Task: estimate the ML-r2SCAN+rVV10 result for CsK4Rb3Sn4Se4S8 in C2/c.
Answer: effective mass of electrons 0.45 m_0

Task: estimate the ML-DFT (r2SCAN) result for CaMg2Ti2O7 in Imm2.
Answer: effective mass of electrons 1.95 m_0

Q: What does ML-DFT (r2SCAN) give for RhAsO3 in Pcca?
A: The effective mass of electrons is 0.89 m_0.

Q: What does ML-r2SCAN+rVV10 give for NpPtCl6 in C2?
A: The effective mass of electrons is 8.7 m_0.

Q: What does ML-r2SCAN+rVV10 give for Zn2InPN4 in I-4?
A: The effective mass of electrons is 0.266 m_0.

Task: estimate the ML-DFT (r2SCAN) result for Fr2RbInF6 in Fm-3m.
Answer: effective mass of electrons 0.46 m_0

Task: estimate the ML-r2SCAN+U result for Ca10PtFe4Mo5O30 in P1.
Answer: effective mass of electrons 4.1 m_0

Q: What does ML-DFT (r2SCAN) give for CuLa2F8 in Pnnm?
A: The effective mass of electrons is 25.9 m_0.

Q: What does ML-r2SCAN, without spin-orbit coupling, over all directions give for Ra3Sr6W2I2O23 in P3?
A: The effective mass of electrons is 1.67 m_0.

Task: estimate the ML-r2SCAN+rVV10 result for LiGeTe2 in P-1.
Answer: effective mass of electrons 0.35 m_0

Task: estimate the ML-r2SCAN+rVV10 result for Ba2Ti3S8 in C2/m.
Answer: effective mass of electrons 1.49 m_0

Q: What does ML-DFT (r2SCAN) give for Sr2La2Sc2O7S in Cmmm?
A: The effective mass of electrons is 0.97 m_0.

Q: What does ML-r2SCAN+rVV10 give for P26H42Zr2 in P-1?
A: The effective mass of electrons is 4.1 m_0.

Q: What does ML-r2SCAN+rVV10 give for C16H11AsOS2 in P-1?
A: The effective mass of electrons is 5.0 m_0.

Task: estimate the ML-r2SCAN+rVV10 result for CsRbCu2TiO4 in Ima2.
Answer: effective mass of electrons 1.22 m_0

Task: estimate the ML-DFT (r2SCAN) result for AgZnScF6 in P-31c.
Answer: effective mass of electrons 0.60 m_0

Q: What does ML-DFT (r2SCAN) give for BaTiIrO6 in P312?
A: The effective mass of electrons is 4.8 m_0.

Task: estimate the ML-DFT (r2SCAN) result for GdAg24InAl6F48 in P1.
Answer: effective mass of electrons 0.56 m_0

Q: What does ML-r2SCAN+rVV10 give for MgGe2Se5 in C2?
A: The effective mass of electrons is 0.42 m_0.

Task: estimate the ML-DFT (r2SCAN) result for Sr3Si3BiBO12 in P21/c.
Answer: effective mass of electrons 2.14 m_0

Q: What does ML-r2SCAN+rVV10 give for C16H19FO3 in P-1?
A: The effective mass of electrons is 9.0 m_0.

Task: estimate the ML-DFT (r2SCAN) result for Ag2HgSiSe2S2 in Fmm2.
Answer: effective mass of electrons 0.148 m_0

Q: What does ML-r2SCAN+rVV10 give for magnesium orthostannate in Imma?
A: The effective mass of electrons is 0.34 m_0.

Task: estimate the ML-DFT (r2SCAN) result for MgCa2S3 in Cmc21.
Answer: effective mass of electrons 0.54 m_0

Task: estimate the ML-DFT (r2SCAN) result for Cs3AgBe2F8 in P-3m1.
Answer: effective mass of electrons 0.63 m_0

Q: What does ML-r2SCAN+rVV10 give for Bi2MgF12 in P-1?
A: The effective mass of electrons is 1.01 m_0.

Q: What does ML-DFT (r2SCAN) give for Na16Sb4Br3Cl in R-3m?
A: The effective mass of electrons is 0.178 m_0.

Q: What does ML-DFT (r2SCAN) give for strontium nitride bromide in R-3m?
A: The effective mass of electrons is 0.50 m_0.

Q: What does ML-DFT (r2SCAN) give for NdMn2O6(IO3) in Cmm2?
A: The effective mass of electrons is 4.3 m_0.

Q: What does ML-r2SCAN+rVV10 give for TlLiBr2Cl2 in C2/c?
A: The effective mass of electrons is 0.60 m_0.

Q: What does ML-r2SCAN+rVV10 give for B2SeS2 in P-4m2?
A: The effective mass of electrons is 0.41 m_0.

Task: estimate the ML-DFT (r2SCAN) result for LiCd2Si2Ag3S8 in P3m1.
Answer: effective mass of electrons 0.271 m_0